Approximate values: calculated results with some random noise added.

The approximate r²SCAN (Ansatz, on VASP's structure) data give the ΔE_seg (bulk reference) for Sb substituting for Si in plane 4 (site 1, 4 Si neighbors) at the a-Mo0.33Si0.67/Si interface, sample 2 as about -0.4 eV.
Here the dopant energy at the interface relative to that in bulk AlAs for a substitutional Be impurity (Al or Ga site) at the AlAs/GaAs(001) interface (0.78×10¹⁴ per cm²) is given by approximate r2SCAN as -0.34 eV.
Estimated metastable (0/+) donor level below the conduction band for the vacancy–Ag complex (VO–AgZn) in B4 ZnO (approximate HSE06): about 0.8 eV.
At the approximate r2SCAN level, the valence band discontinuity ΔEv (positive if higher in Si0.5Ge0.5) for the Si0.5Ge0.5/Ge(001) heterointerface (remark: the alloy is an ordered stand-in) is about -0.2 eV.
Result for aluminum substituted for germanium or silicon at the interface of Ge grown on Si(111) (1.95×10¹⁴ per cm²), approximate r2SCAN level, impurity energy in bulk germanium relative to bulk silicon: -0.72 eV.
Note that the approximate r²SCAN+rVV10 with HSE06 band edges valence band discontinuity ΔEv (positive if higher in NbRuSb) for cubic NbRuSb (110)/tetragonal AlInAs2 (100) [zincblende (110)] is about 0.04 eV.
Entry for the vacancy–Si complex (VN–SiB) in zinc-blende BN: approximate HSE06 (2-/-) double acceptor level above the valence band = about 4.85 eV.
Here the dopant segregation energy (interface minus Si bulk) for an interstitial oxygen impurity at the film-substrate interface of Si0.5Ge0.5 on Si(111) (1.95×10¹⁴ per cm²) (remark: the alloy is an ordered stand-in) is given by approximate HSE06 as about -0.36 eV.
